# Values estimated by a neural network for real and hypothetical materials (not calculations)

Calculations on Ta16.3Y10.7Si8.5O45.8N18.7 glass with ML-DFT (r2SCAN) (remark: a learned potential made the glass) yield an estimated band gap including tail states of 2.87 eV.

With ML-r2SCAN+rVV10, we obtain for AlAs(110) (F-43m)/TiO(201) (C2/m) (remark: this method failed a lab check) an interfacial work of separation of 1.52 J m⁻².

With ML-r2SCAN+rVV10, we obtain for indium-tin-selenium glass (20 at.% In, 9 at.% Sn and 71 at.% Se) (remark: a learned potential made the glass) a gravimetric density of 5.19 g/cm3.

With ML-DFT (r2SCAN), we obtain for Cu4YSi2 (P42/mnm) a bulk elastic modulus of 133 GPa.